Q: What does ML-HSE give for Ga3AlO4F4 [C2, monoclinic]?
A: The estimated band-gap energy is 5.32 eV.

Task: estimate the ML-HSE result for Ba2H2O [Fmm2, orthorhombic].
Answer: estimated band-gap energy 3.47 eV

Task: estimate the ML-HSE result for FrGeF5 [Imma, orthorhombic].
Answer: estimated band-gap energy 7.65 eV

Q: What does ML-HSE give for Cs3Lu3HfO8 [P6_3/m, hexagonal]?
A: The estimated band-gap energy is 4.64 eV.